# Estimates from a network trained on simulations for possibly hypothetical materials (not simulated directly)

- MoSe2 monolayer/Mg(0001) interface: ML-r²SCAN+rVV10 unrelaxed interfacial cleavage energy 0.50 J/m2
- HfSe2 monolayer/Cd(10-10) interface: ML-r²SCAN+rVV10 unrelaxed interfacial cleavage energy 0.43 J/m2
- h-BN monolayer/Bi(0001) interface: ML-r²SCAN+rVV10 unrelaxed interfacial cleavage energy 0.23 J/m2
- WSi2N4 monolayer/HfSiS interface: ML-r²SCAN+rVV10 unrelaxed interfacial cleavage energy 0.32 J/m2